compound; method; remark; conduction band discontinuity (Hf2Nb2O9 minus Si) [eV]
amorphous Hf2Nb2O9 on Si; ML-r2SCAN with hybrid band edges; "a learned potential made the glass; this method failed a lab check"; 0.5